A fitted model's guesses for known or invented materials (not simulated directly)

We ran ML-r²SCAN on MnCuBe2 (Fm-3m, cubic) and found that its root-mean-square Fermi velocity is 7.25 ×10⁵ m/s.
When Sr2NiAl4Sn2 (I4/mmm, tetragonal) is calculated with ML-r²SCAN, the root-mean-square Fermi velocity is 4.59 ×10⁵ m/s.
We ran ML-r²SCAN on HfPt7Ga2 (I4/mmm, tetragonal) and found that its root-mean-square Fermi velocity is 4.85 ×10⁵ m/s.
When Mg4CuAu (F-43m) is calculated with ML-r²SCAN, the root-mean-square Fermi velocity is 7.16 ×10⁵ m/s.